Machine-learning estimates.

## NbOF3 (space group Pm)
ML-r2SCAN+rVV10 shifted to the HSE06 gap results
limiting efficiency of a 0.5-micrometre-thick solar cell based on the direct absorption spectrum: 0 %

## Pd4Ni7Au (space group P4/mmm)
ML-r2SCAN results
cohesive energy including spin-orbit coupling: 4.3 eV/atom

## W2V3Si4 (space group P21/c)
ML-r2SCAN results
percentage of solar radiation absorbed by an opaque slab: 41 %

## UAs12H12 (space group P31c)
ML-r2SCAN results
hole effective mass in the ab plane: 7 m0